## Ca6Y3Mg3Te4Se8 (space group Pm)
ML-HSE results
estimated band gap: 0.0 eV

## YLuGePbSe5 (space group P-3m1, No. 164)
ML-r²SCAN and r²SCAN+rVV10 results
static dielectric constant: 36

## Np2ZnNi3 (space group Pm-3m, No. 221)
ML-r²SCAN results
estimated band gap: 0.0 eV

## HfTiSi3Se (space group Cmcm), (110) surface
ML-r²SCAN results
surface energy: 1.0 J/m²

## In0.875Al0.0625Ga0.0625P–AlP0.3125As0.6875 heterointerface, coherently strained to (110)-oriented Ge
ML-HSE06 with spin–orbit coupling results
remark: this method failed a lab check
hole barrier from the first layer into the second: 0.3 eV

## BaGe0.25Sn0.75O3–SrZrO3 heterointerface, coherently strained to (001)-oriented PrScO3
an ML model of a dielectric-dependent hybrid with spin–orbit coupling results
remark: this method failed a lab check
electron barrier from the first layer into the second: 3.2 eV

## LiMn2SbS4 (space group I-42m, No. 121), neutral point defect V_Mn, Mn-rich chemical potentials
ML-r²SCAN results
formation energy: 2.7 eV

## body-centered tetragonal In, isolated Si impurity
ML-r²SCAN results
heat of solution from its element: 1.2 eV

## Cr (100) contact to MoS2 monolayer
ML-r²SCAN+rVV10 results
unrelaxed work of separation: 3.4 J/m²

## Zr3GeO8 (space group P-43m, No. 215), point defect Ga_Zr, in the growth limit that most favours this defect
ML-r²SCAN with HSE06 band edges results
remark: further charges may be stable
formation energy with Fermi level in mid gap: 0.8 eV

## C7H9N2O4P (space group P-1, No. 2), P_i migration, ion charge: 2, path: the easiest
ML-r²SCAN on a learned potential's paths results
migration barrier: 1.0 eV

## Sc2O2S (space group P63/mmc, No. 194)
ML-r²SCAN+rVV10 results
mean lattice thermal conductivity with one isotope of each element at 300 K by the Boltzmann equation in r2SCAN: 17 W/(m K)